Estimated by a model fitted to DFT

compound	method	remark	W_sep [J/m2]
hexagonal YGa₂(112̄0)/rhombohedral RbNdS₂(0001) junction	surrogate r²SCAN+rVV10	this method failed a lab check: work of separation	0.48